1. Cs(C2HO4)(C2H2O4)·2H2O (P-1), (11-1) face, from the bulk band edges: ML-HSE06 hybrid DFT ionization potential 7.63 eV
2. Mg2CrTaO6 (P21/c), (10-1) face, from the bulk band edges: ML-r2SCAN+U ionization potential 6.06 eV
3. Ba3Y2H2O5 (Imm2), (100) face, from the bulk band edges: ML-HSE06 hybrid DFT ionization potential 4.76 eV
4. Cs2B12H12 (Fm-3), (331) face, from the bulk band edges: ML-HSE06 hybrid DFT ionization potential 7.91 eV
5. Ca2GdTaO6 (I4/m), (100) face, from the bulk band edges: ML-HSE06 hybrid DFT ionization potential 7.04 eV
6. Cs2CdBrCl3 (Immm), (101) face, from the bulk band edges: ML-r2SCAN+rVV10 ionization potential 6.45 eV
7. Sr4MgZnSn2Te8 (P-1), (1-11) face, from the bulk band edges: ML-r2SCAN+rVV10 ionization potential 4.31 eV
8. Na3USn2S6 (C2/m), (001) face, from the bulk band edges: ML-HSE06 hybrid DFT ionization potential 4.16 eV